Every entry in this file is a machine-learned estimate of what the listed functional would return, not a calculated or measured result. Some random noise has been added.

We consider the dopant-decorated vacancy Sn2V in germanium with an interstitial Cr atom attached, for which the ML-predicted HSE06 attachment energy (one extra neutral interstitial joining a neutral cluster, positive if bound) is 1.9 eV.
Note that the ML-predicted HSE06 pairing energy (neutral defects, positive means attraction) for La on Si's site next to Zn on Si's site in zinc-blende SiGe (F-43m, an ordered alloy) is 0.4 eV.
In ML-predicted HSE06, the complex binding energy (neutral defects, > 0 is attractive) associated with a pair made of lithium in an interstitial position and copper in an interstitial position in α-Ge is 0.78 eV.
With the ML-predicted HSE06 functional, the binding energy of the added interstitial for a monovacancy with three P substituted in its first shell in diamond cubic Si with an extra Zn atom between lattice sites attached (remark: all defects neutral) works out to about 4.6 eV.
The table lists the ML-predicted r2SCAN bulk-to-interface transfer energy (dopant energy at the best interface site minus that in the semiconductor) for Sb at a site normally held by Si where LaSi₂ meets SiGe(100) (remark: an idealized interface) as -1.37 eV.
Density functional theory with ML-predicted r2SCAN puts the segregation energy per atom (most stable interface position minus a position inside the semiconductor) for substitutional B on the Si site placed at the Y₅Ge₃ (Mn5Si3 type)-on-Si(100) interface (remark: an idealized interface) at about -1.1 eV.
The binding energy (positive if they attract) (between neutral defects) obtained with ML-predicted HSE06 for the B_W-Ta_W associate in 2H-WS2 is about 0.8 eV.
The value we adopt for the ML-predicted HSE06 E_bind (positive = bound) for neutral defects of a Cr interstitial paired with a substitutional Be atom in Ge (germanium) is 1.87 eV.
Result for Ru(0001) in contact with HfO₂(001) (baddeleyite structure) across an interface containing S at 10.1 atoms per nm² (remark: this method failed a lab check: a work of adhesion's change between two substrates), ML-predicted r²SCAN+rVV10 level, work of separation after relaxation: 0.54 J/m^2.
